Calculated results with some random noise added

1. BN (space group F-43m), nearest-neighbour pair of Be at a site normally held by B and the O_N substitutional defect: approximate HSE06 (remark: at or just beyond a band edge in HSE06) 0/-2 level below the conduction band minimum -0.64 eV
2. diamond cubic Si, nearest-neighbor pair of an O interstitial and a Si vacancy: approximate HSE06 ε(0/-1) measured down from the conduction band edge 0.2 eV
3. wurtzite AlN, Zr on Al's site next to a vacancy of Al: approximate HSE06 ε(+2/+1) measured down from the conduction band edge 5.6 eV
4. 2H-WSe2, P on Se's site next to Ta on W's site: approximate HSE06 ε(-1/-2) measured down from the conduction band edge 0.88 eV
5. zircon-type ZrSiO4, O vacancy beside Al in place of one Si atom: approximate HSE06 transition level below conduction band (+2/+1) 5.75 eV
6. monoclinic Ga2O3, zirconium at a gallium site beside sulfur replacing an oxygen atom: approximate HSE06 (remark: S_O–Zr_Ga(+5) may not be converged; the host may rearrange around S_O–Zr_Ga(+5)) ε(+5/+3) measured down from the conduction band edge 3.49 eV
7. m-HfO2, nearest-neighbor pair of a missing O atom and a Ba atom occupying a Hf site: approximate HSE06 ε(0/-1) measured down from the conduction band edge 1.4 eV
8. β-Si3N4 (space group P63/m), titanium substituting for silicon: approximate HSE06 0/-1 level below the conduction band minimum 1.92 eV
9. hexagonal La2O3, Al_La-O_i pair: approximate HSE06 distance of the +1/0 level below the conduction band 4.44 eV